Estimates, from a fitted model

For each compound: ML-estimated tensile modulus [GPa]; ML-estimated Debye temperature [kelvins]; ML-estimated heat conductivity [W/(m K)]; ML-estimated volume per atom [Å³ per atom]; ML-estimated bulk modulus K [gigapascals]
SiZr3C2: 298 595 28 14.82 174
Mn1 S1 Tl2: 30.6 127 7.8 23.8 35.3
Fe2.98Sn0.9Bi0.1: 136 314 10 14.14 107
Ba0.92Ni4Sn3.2Sb8.8: 109 263 14 23.4 79
Al1 In2 [Fm-3m, #225]: 29.1 164 100 23.0 50
Au3Ge: 57 146 25 17.03 125
Co1 Cu1 Hf1: 171 310 16 14.38 153
Cu3Pb: 93 229 61 15.05 98
Cr0.8V0.2: 271 571 60 12.15 195
As0.4655Mg3P0.0245Sb1.5Te0.01: 44.8 243 1.4 25.0 43.4
LaGe2: 70 245 14 23.4 71
Na3GaF6 [P21/c]: 64 414 2.8 12.27 47.3
Ti0.97In0.03: 119 397 16 17.67 104
La1.8Ni2Sn1.2: 69 216 8 22.4 69
C1 Er3 Ga1: 163 324 2.6 21.6 92
C7 Mn6 N3 V4: 354 676 15 9.06 229